Learned estimates of DFT results for possibly hypothetical materials (not simulated directly)

We ran ML-DFT-r2SCAN on CeScPt (P6̄2m, no. 189) and found that its plasma frequency ωp is 2.1 eV.
When SnTaCrIr (F4̄3m, no. 216) is calculated with ML-DFT-r2SCAN, the plasma frequency ωp is 1.7 eV.
When Ga₈Se₃ (R3̄m, no. 166) is calculated with ML-r2SCAN+rVV10, the plasma frequency ωp is 3.6 eV.
We ran ML-DFT-r2SCAN on Zr2Al5V (I4/m) and found that its plasma frequency ωp is 3.0 eV.